ML-HSE06+D3 predicts that Tl2TeOS3 in Pnma, orthorhombic has a predicted band gap of 1.88 eV.
ML-HSE06 with spin-orbit coupling predicts that CdAl2SnN4 in Pmn21, orthorhombic has a predicted band gap of 2.58 eV.
ML-hybrid DFT (HSE06) gives Mg3O2Se in I4/mmm, tetragonal a predicted band gap of 3.51 eV.
ML-hybrid DFT (HSE06) predicts that CrV3O9 in Cc has a predicted band gap of 2.98 eV.
ML-DD-RSH-CAM with spin-orbit coupling predicts that K2SnGeTe4 in I-42m, tetragonal has a predicted band gap of 1.07 eV.
ML-hybrid DFT (HSE06) gives CrSi2Se6 in C2/m a predicted band gap of 0.00 eV.
ML-hybrid DFT (HSE06) predicts that Mg5Zn3Ta4O18 in P3, trigonal has a predicted band gap of 5.46 eV.
ML-hybrid DFT (HSE06) gives Ba3Y2OsSe9 in P-3m1, trigonal a predicted band gap of 0.00 eV.
ML-hybrid DFT (HSE06) gives BaSr2Mg3Te6 in Pm, monoclinic a predicted band gap of 2.30 eV.
ML-hybrid DFT (HSE06) predicts that Cs4Zn2CrGeTe8 in F222, orthorhombic has a predicted band gap of 0.84 eV.
ML-hybrid DFT (HSE06) gives BaTi6Zn2O15 in P-1, triclinic a predicted band gap of 4.39 eV.
ML-hybrid DFT (HSE06) gives LaLu15Zr16Se56 in C2, monoclinic a predicted band gap of 1.74 eV.
ML-hybrid DFT (HSE06) gives Mg3NiO4 in R-3m, rhombohedral a predicted band gap of 5.23 eV.
ML-PBE0 gives Sr7H12Br2 in P-6, hexagonal a predicted band gap of 5.57 eV.
ML-hybrid DFT (HSE06) predicts that AlGa7Te8P24 in R3m, rhombohedral has a predicted band gap of 0.67 eV.
ML-G0W0 with spin-orbit coupling gives Rb3Mg2NpS6 in C2/m a predicted band gap of 2.15 eV.
ML-DD-r2SCANH gives ScGaCO in P63mc, hexagonal a predicted band gap of 2.65 eV.
ML-GW (G₀W₀@r2SCAN) predicts that Li2BeO2 in P2, monoclinic has a predicted band gap of 8.92 eV.
ML-DD-RSH-CAM with spin-orbit coupling gives C15H13ClN4O2 in P-1, triclinic a predicted band gap of 4.90 eV.
ML-hybrid DFT (HSE06) predicts that Ca3Co3Te4S2O24 in Cmmm, orthorhombic has a predicted band gap of 2.92 eV.
ML-hybrid DFT (HSE06) gives Ba20OS19 in Cc, monoclinic a predicted band gap of 3.19 eV.
ML-hybrid DFT (HSE06) gives Li2MgCu2N2 in I41/amd, tetragonal a predicted band gap of 1.12 eV.
ML-hybrid DFT (HSE06) predicts that W3Sn3O8 in R-3m, rhombohedral has a predicted band gap of 0.10 eV.
ML-hybrid DFT (HSE06) gives Tl2SeOF4 in Cmcm, orthorhombic a predicted band gap of 4.66 eV.
ML-DD-RSH-CAM with spin-orbit coupling gives Ra2HgF6 in P-31m, trigonal a predicted band gap of 7.75 eV.
ML-hybrid DFT (HSE06) predicts that Ca8TlAs12BrCl12 in R-3, rhombohedral has a predicted band gap of 1.80 eV.
ML-hybrid DFT (HSE06) gives Ba24Bi15TaO64 in R3m, rhombohedral a predicted band gap of 2.78 eV.
ML-hybrid DFT (HSE06) gives CeGdLi2I2 in P3m1, trigonal a predicted band gap of 0.00 eV.
ML-hybrid DFT (HSE06) gives CuTi16Sn3O40 in P1, triclinic a predicted band gap of 1.75 eV.
ML-hybrid DFT (HSE06) gives Cs7NaBe4Cl16 in C2, monoclinic a predicted band gap of 6.81 eV.
ML-hybrid DFT (HSE06) predicts that Ba3AgNbS6 in R-3c, rhombohedral has a predicted band gap of 1.45 eV.
ML-hybrid DFT (HSE06) gives Am3O4Br in Cmcm, orthorhombic a predicted band gap of 2.19 eV.